Estimates for ideal, clean interfaces

Calculations on Fm-3m Th(100) on Fm-3m LaS(100) with ML-predicted r²SCAN+rVV10 yield a separation work of 1.24 J/m2. Calculations on Fm-3m ZrC(100) on P63/mmc Mo2GaC(10-12) with ML-predicted r²SCAN+rVV10 yield a separation work of 2.02 J/m2. Calculations on WC-type MoP (10-10) on orthorhombic Ru5Si3 (010) with ML-predicted r²SCAN+rVV10 yield a separation work of 3.39 J/m2. With ML-predicted r²SCAN+rVV10, we obtain for orthorhombic Co2Si (001) on cubic CdF2 (111) (remark: this method failed a lab check: work of separation) a separation work of 0.83 J/m2. Calculations on Pm-3m BaSnO3(100) on P63/m PrBr3(10-11) with ML-predicted r²SCAN+rVV10 yield a separation work of 0.75 J/m2. Calculations on rhombohedral Ni3C (01-12) on monoclinic TaAs2 (20-1) with ML-predicted r²SCAN+rVV10 yield a separation work of 3.23 J/m2. Calculations on L12 VIr3 (111) on cubic SrPd2 (111) with ML-predicted r²SCAN+rVV10 yield a separation work of 2.92 J/m2. Calculations on P63/mmc Tm(0001) on P-6m2 GaSe(0001) with ML-predicted r²SCAN+rVV10 (remark: this method failed a lab check: work of separation) yield a separation work of 1.53 J/m2. Calculations on fcc Al (111) on β-ThCl4 (100) with ML-predicted r²SCAN+rVV10 (remark: this method failed a lab check: work of separation) yield a separation work of 0.16 J/m2. Calculations on trigonal IrGe4 (0001) on orthorhombic Pt2Ge3 (100) with ML-predicted r²SCAN+rVV10 yield a separation work of 2.74 J/m2. With ML-predicted r²SCAN+rVV10, we obtain for the Sr (111)/FeB-structured HfSi (210) interface (remark: this method has passed no lab check, and failed one on pairs that react) an ideal work of separation (W_sep) of 1.6 J/m2. Calculations on monoclinic LaTaO4 (100) on orthorhombic LaScO3 (001) with ML-predicted r²SCAN+rVV10 yield a separation work of 1.62 J/m2. Calculations on the Ga (010)/CrB-structured VB (101) interface with ML-predicted r²SCAN+rVV10 (remark: this method has passed no lab check, and failed one on pairs that react) yield an ideal work of separation (W_sep) of 2.89 J/m2. With ML-predicted r²SCAN+rVV10, we obtain for rhombohedral LiPb (10-11) on orthorhombic K2Se3 (010) (remark: this method failed a lab check: work of separation) a separation work of 1.47 J/m2. With ML-predicted r²SCAN+rVV10, we obtain for hexagonal Ti2GaC (0001) on hexagonal TaSi2 (0001) a separation work of 4.86 J/m2. With ML-predicted r²SCAN+rVV10, we obtain for L12 Ni3Si (110) on orthorhombic Cu3Ge (100) a separation work of 3.64 J/m2. With ML-predicted r²SCAN+rVV10, we obtain for cubic PdCu3 (110) on cubic C (100) (remark: this method failed a lab check: work of separation) a separation work of 2.7 J/m2. Calculations on orthorhombic Cu3Ge (001) on tetragonal TiH2 (101) with ML-predicted r²SCAN+rVV10 yield a separation work of 1.98 J/m2. With ML-predicted r²SCAN+rVV10, we obtain for tetragonal Ti5Se4 (100) on rhombohedral NiS (02-21) a separation work of 1.21 J/m2. With ML-predicted r²SCAN+rVV10, we obtain for R-3m PdCoO2(01-15) on P4/mmm TiAl(101) a separation work of 4.14 J/m2. With ML-predicted r²SCAN+rVV10, we obtain for cubic LaPb3 (111) on monoclinic NbAs2 (10-1) a separation work of 1.23 J/m2. With ML-predicted r²SCAN+rVV10, we obtain for I41/amd Sn(110) on I41/amd ZrSiO4(100) (remark: this method failed a lab check: work of separation) a separation work of 0.59 J/m2. Calculations on cubic LaZn (110) on hexagonal SrPd5 (0001) with ML-predicted r²SCAN+rVV10 yield a separation work of 3.75 J/m2. Calculations on cubic CoAl (110) on trigonal CaMg2Sb2 (0001) with ML-predicted r²SCAN+rVV10 (remark: this method failed a lab check: work of separation) yield a separation work of 1.6 J/m2. Calculations on D0a TaNi3 (010) on hexagonal TaB2 (10-11) with ML-predicted r²SCAN+rVV10 yield a separation work of 4.33 J/m2. With ML-predicted r²SCAN+rVV10, we obtain for hexagonal WC (11-20) on CrB-type NiB (010) a separation work of 4.13 J/m2. With ML-predicted r²SCAN+rVV10, we obtain for P6/mmm BaAg5(11-21) on I4/mmm Hf3Te2(001) a separation work of 0.77 J/m2. With ML-predicted r²SCAN+rVV10, we obtain for the Ga (010)/B-terminated aluminium diboride-structured HfB2 (0001) interface (remark: this method has passed no lab check, and failed one on pairs that react) an ideal work of separation (W_sep) of 2.99 J/m2. With ML-predicted r²SCAN+rVV10, we obtain for trigonal TiSe2 (0001) on orthorhombic Rb2ZnCl4 (001) (remark: this method failed a lab check: work of separation) a separation work of 0.21 J/m2. With ML-predicted r²SCAN+rVV10, we obtain for fcc Pb (111) on hexagonal AlN (0001)B (remark: this method failed a lab check: work of separation) a separation work of 1.37 J/m2. With ML-predicted r²SCAN+rVV10, we obtain for tetragonal ZrAl3 (101) on tetragonal Mn2Au (001) a separation work of 3.12 J/m2. With ML-predicted r²SCAN+rVV10, we obtain for cubic HfRu (100) on chalcopyrite MgGeAs2 (110) (remark: this method failed a lab check: work of separation) a separation work of 3.06 J/m2.